Approximate values from a learned model for materials that may not exist (not calculations):

ML-r²SCAN predicts that the (010) surface of ZnBeSnSiN4 (space group Pc) has an E_vac − E_VBM of 5.5 eV.